Predictions of a model fitted to DFT for real and hypothetical materials (not first-principles results).

a-Ca-Zr-B-Mg (10 at.% Zr, 5 at.% B and 4 at.% Mg, balance Ca) was studied in ML-DFT-r2SCAN (remark: a learned potential made the glass; the modulus is about 15% above a fully relaxed glass's), where its E-modulus equals 19 GPa.